Estimates for ideal, clean interfaces

At the estimated r2SCAN+rVV10 level, FeNi3(111) grown on rhombohedral Al2O3(0001) (remark: this method failed a lab check: work of separation) shows a work of separation of 1.33 J/m².

According to estimated r2SCAN+rVV10, Pm-3m YbHg(100) on Fm-3m Cs2PbCl6(110) (remark: this method failed a lab check: work of separation) has a work of separation of 2.94 J/m².

At the estimated r2SCAN+rVV10 level, P63/mmc TaS2(0001) on R-3 La4Ti3O12(0001) (remark: this method failed a lab check: work of separation) shows a work of separation of 0.62 J/m².

At the estimated r2SCAN+rVV10 level, Tc(10-11) grown on Zr2Ni(101) shows a work of separation of 4.9 J/m².

At the estimated r2SCAN+rVV10 level, P213 PdGa(110) on Fd-3m Ti2C(110) shows a work of separation of 3.92 J/m².

At the estimated r2SCAN+rVV10 level, Au(001) on NbC(110) (rock salt structure) (remark: this method has passed no lab check, and failed one on pairs that react) shows a work of separation of 2.86 J/m².

According to estimated r2SCAN+rVV10, Hf(10-10) grown on Nb6C5(11-1) has a work of separation of 5.61 J/m².

At the estimated r2SCAN+rVV10 level, In(001) grown on CaAg(111) shows a work of separation of 1.47 J/m².

According to estimated r2SCAN+rVV10, P4/mmm FePd(001) on Cmcm BaPdS2(010) (remark: this method failed a lab check: work of separation) has a work of separation of 1.75 J/m².

At the estimated r2SCAN+rVV10 level, CoGa3(111) grown on VH2(111) shows a work of separation of 1.96 J/m².

According to estimated r2SCAN+rVV10, Pm-3m HoRh(110) on Fm-3m SrF2(110) (remark: this method failed a lab check: work of separation) has a work of separation of 0.84 J/m².

At the estimated r2SCAN+rVV10 level, RhTe(10-10) grown on MgAl2Se4(0001) (remark: this method failed a lab check: work of separation) shows a work of separation of 0.22 J/m².

According to estimated r2SCAN+rVV10, Mo3Si(110) grown on RbDyO2(10-14) (remark: this method failed a lab check: work of separation) has a work of separation of 1.79 J/m².

According to estimated r2SCAN+rVV10, fcc Co(111) grown on Ta2N(0001) has a work of separation of 5.57 J/m².

According to estimated r2SCAN+rVV10, DyH2(111) grown on PtSe2(0001) has a work of separation of 1.65 J/m².

According to estimated r2SCAN+rVV10, Pt2Si(100) grown on ZrGe2(010) has a work of separation of 3.09 J/m².